Every entry in this file is a machine-learned estimate of what the listed functional would return, not a calculated or measured result. Some random noise has been added.

When one vanadium atom in an interstitial position at the buried interface of Mo3Ge-covered Si(100) (remark: an idealized interface) is treated with ML-r²SCAN, the segregation energy is -2.6 eV.
System: B at an interstitial site at the interface of Si(100) with an overlayer of WSi2 (remark: an idealized interface); functional: ML-r²SCAN; best-site segregation energy (interface minus semiconductor interior): -3.48 eV.
Applied to the HfGe/Si(111) heterointerface hosting the Fe_i defect (remark: an idealized interface), ML-r²SCAN gives the bulk-to-interface transfer energy (dopant energy at the best interface site minus that in the semiconductor) as -2.03 eV.
Applied to Sn occupying one Si site at the plane of contact between TiAl3 and Si(100) (remark: an idealized interface), ML-r²SCAN gives the best-site segregation energy as -0.5 eV.
Estimated minimum segregation energy (interface minus semiconductor interior, at the most favourable site) for NbIr on Si(110) with a single Sc interstitial at the interface (remark: an idealized interface) (ML-r²SCAN): -2.6 eV.
Within ML-r²SCAN, the interface segregation energy for an extra B atom between lattice sites at an interface site in the Lu (hcp)/Si(110) stack (remark: an idealized interface) comes to -3.6 eV.
In the ML-r²SCAN description of an interstitial Na atom where NbGe2 meets Ge(110) (remark: an idealized interface), the best-site segregation energy is about -1.5 eV.
In the ML-r²SCAN description of interstitial B at the Si(100) face beneath a layer of ScPd3 (remark: an idealized interface), the bulk-to-interface segregation energy is about -2.2 eV.
This section concerns the Al_i defect at the plane of contact between ScIn3 and SiGe(100) (remark: an idealized interface), whose solute segregation energy (energy with the dopant at its preferred interface site less that with it in the semiconductor) in ML-r²SCAN is -2.1 eV.
Within the ML-r²SCAN approximation, the interface segregation energy (referenced to the dopant inside the semiconductor, negative if the best interface site attracts it) for a single Ag interstitial at the plane of contact between Rh2Si (Co2Si type) and Si(111) (remark: an idealized interface) takes the value -2.6 eV.
The ML-r²SCAN number for the interface segregation energy (lowest-energy interface site minus semiconductor bulk site) of the Mo_i defect at the Y/Ge(100) interface (remark: an idealized interface) is -3.2 eV.
The ML-r²SCAN prediction for the segregation energy (final minus initial energy as the dopant leaves the semiconductor interior for the best interface site) of the Pt2Ge/Ge(100) heterointerface hosting an interstitial O atom (remark: an idealized interface) is -0.4 eV.
Estimated segregation energy (negative when the best interface site is more stable than a site inside the semiconductor) for Co at an interstitial site at the interface that Si(110) forms with Ca (remark: an idealized interface) (ML-r²SCAN): about -2.3 eV.
